# Predictions of a model fitted to DFT for possibly hypothetical materials (not simulated directly)

When Sn3Te2S (C2/c) is calculated with ML-r2SCAN (remark: without LO-TO splitting), the highest zone-center phonon is 175 cm⁻¹.
When Sc4MoBr4 (C2/c) is calculated with ML-r2SCAN (remark: without LO-TO splitting), the highest zone-center phonon is 292 cm⁻¹.
We ran ML-r²SCAN+U on MnAs2O6 (P-31m) (remark: without LO-TO splitting) and found that its highest zone-center phonon is 728 cm⁻¹.
When CdMoTeO6 (P-421m) is calculated with ML-r2SCAN (remark: without LO-TO splitting), the highest zone-center phonon is 954 cm⁻¹.
We ran ML-r²SCAN+U on NiFe2TiO6 (R3) (remark: without LO-TO splitting) and found that its highest zone-center phonon is 691 cm⁻¹.
When MnGaYSe4 (I-4) is calculated with ML-r²SCAN+rVV10 (remark: without LO-TO splitting), the highest zone-center phonon is 261 cm⁻¹.
When CaZr2At2Pt (P-1) is calculated with ML-r2SCAN (remark: without LO-TO splitting), the highest zone-center phonon is 224 cm⁻¹.
When InRuSn4 (R32) is calculated with ML-r2SCAN (remark: without LO-TO splitting), the highest zone-center phonon is 195 cm⁻¹.
When Na2Tm2B2SiO10 (P-1) is calculated with ML-r2SCAN (remark: without LO-TO splitting), the highest zone-center phonon is 1392 cm⁻¹.
We ran ML-r2SCAN on LaTa5Al3 (P422) (remark: without LO-TO splitting) and found that its highest zone-center phonon is 384 cm⁻¹.
We ran ML-HSE06 on PbBe2O4 (Ima2) (remark: without LO-TO splitting) and found that its highest zone-center phonon is 863 cm⁻¹.
We ran ML-r2SCAN on LiNbWO6 (R3) (remark: without LO-TO splitting) and found that its highest zone-center phonon is 967 cm⁻¹.
When Hg2SnSe4 (Pnma) is calculated with ML-r²SCAN+rVV10 (remark: without LO-TO splitting), the highest zone-center phonon is 246 cm⁻¹.
We ran ML-r²SCANh on Sb2As4O15 (Pm) (remark: without LO-TO splitting) and found that its highest zone-center phonon is 1041 cm⁻¹.
We ran ML-r2SCAN on LiMnTiO4 (Imma) (remark: without LO-TO splitting) and found that its highest zone-center phonon is 708 cm⁻¹.
When MgBe2Si2B2N6 (I-4) is calculated with ML-r2SCAN (remark: without LO-TO splitting), the highest zone-center phonon is 1053 cm⁻¹.
When NiTiO3 (Pnma) is calculated with ML-r²SCAN+U (remark: without LO-TO splitting), the highest zone-center phonon is 745 cm⁻¹.
When Y2MnFe8Ge6 (P-3m1) is calculated with ML-r2SCAN (remark: without LO-TO splitting), the highest zone-center phonon is 289 cm⁻¹.
When AcInSe2 (I41/amd) is calculated with ML-HSEsol (remark: without LO-TO splitting), the highest zone-center phonon is 146 cm⁻¹.
When TeSe3O (P1) is calculated with ML-r²SCAN+rVV10 (remark: without LO-TO splitting), the highest zone-center phonon is 629 cm⁻¹.
When Gd5SiIrO12 (Cmc21) is calculated with ML-r2SCAN (remark: without LO-TO splitting), the highest zone-center phonon is 896 cm⁻¹.
We ran ML-HSEsol on Sb2Te3 (P21/c) (remark: without LO-TO splitting) and found that its highest zone-center phonon is 174 cm⁻¹.
We ran ML-r2SCAN on Ag2B4O7 (P-1) (remark: without LO-TO splitting) and found that its highest zone-center phonon is 1488 cm⁻¹.
When Hf2Zn2Ir3Pt4 (Cmcm) is calculated with ML-r2SCAN (remark: without LO-TO splitting), the highest zone-center phonon is 226 cm⁻¹.
When BiP4 (Cmc21) is calculated with ML-HSEsol (remark: without LO-TO splitting), the highest zone-center phonon is 495 cm⁻¹.
We ran ML-r²SCAN0 on FrV4Mo3O15 (P21) (remark: without LO-TO splitting) and found that its highest zone-center phonon is 907 cm⁻¹.
When BaB3N3F2 (P321) is calculated with ML-r²SCAN+rVV10 (remark: without LO-TO splitting), the highest zone-center phonon is 1452 cm⁻¹.
When modified spinel Co2SiO4 is calculated with ML-r²SCAN+U (remark: without LO-TO splitting), the highest zone-center phonon is 912 cm⁻¹.
We ran ML-r²SCAN+U on SrFe4SnF16 (I41cd) (remark: without LO-TO splitting) and found that its highest zone-center phonon is 594 cm⁻¹.
When CaFe2Ge2 (I4/mmm) is calculated with ML-r2SCAN (remark: without LO-TO splitting), the highest zone-center phonon is 266 cm⁻¹.
We ran ML-r2SCAN on Li3Sc5O8 (R3) (remark: without LO-TO splitting) and found that its highest zone-center phonon is 610 cm⁻¹.
We ran ML-r2SCAN on Al6Ni16Si7 (Fm-3m) (remark: without LO-TO splitting) and found that its highest zone-center phonon is 468 cm⁻¹.